Estimates for ideal, clean interfaces

Task: estimate the ML-estimated r2SCAN+rVV10 result for an YGe(010)/Y₂Si₂O₇(110) stack (remark: this method failed a lab check: work of separation).
Answer: work of separation 1.16 J/m²